- Sc3PdAg2 (space group P4/mmm, no. 123): ML-r2SCAN plasma frequency ω_p 5.20 eV
- Zr2Pt2Zn (space group P4mm), (101) surface: ML-r2SCAN surface energy γ 1.73 J m-2
- Ag2CuAlO4 (space group P2/m, no. 10), nitrogen incorporated on the oxygen sublattice (NO), in the growth limit that most favours this defect: ML-r²SCAN with HSE06 band edges (remark: further charges may be stable) formation energy for E_F in the middle of the band gap 4.89 eV
- YInTe3 (space group Pnma, no. 62): ML-r²SCAN and r²SCAN+rVV10 static dielectric constant ε_0 15.2
- LiSi2O3N (space group Pc, no. 7): ML-r²SCAN+U modulus of rigidity (G) 57 GPa
- YGaGeTe (space group P-3m1), (0001) surface: ML-r2SCAN vacuum work function 5.85 eV
- glassy 78.4SiO2–13.6P2O5–8BaO (mol%): ML-r²SCAN+rVV10 (remark: a learned potential made the glass) tensile modulus 54 GPa
- Na3YCl6 (space group P2_1/c, no. 14): ML-DD-r²SCANH estimated energy gap 9.01 eV